Estimates, from a fitted model

For each compound: ML-estimated volume per atom [Å³]; ML-estimated thermal conductivity [W/(cm K)]; ML-estimated shear modulus [GPa]; ML-estimated Debye temperature [K]; ML-estimated polycrystalline Young's modulus [gigapascals]
monoclinic H₁₁P₆I₃N₂O [P2₁/c, monoclinic] | 17.1 0.013 6.0 190 15.1
FeH₄(IS)₂ | 19.6 0.016 9.2 180 23.9
Mo3W2Se4Cl8O2 | 22 0.026 19.5 210 49.6
CrMoHSeO₇ | 12.8 0.018 24.1 330 60
GdH7Si2SeO8 | 10.8 0.017 21.9 370 55
TiSnIr | 19.5 0.09 45.3 270 123
Nd₅Al₂Ir | 27 0.009 22.3 190 60
K₄Li₂Ge₆O₁₅ | 14.6 0.019 27.1 380 69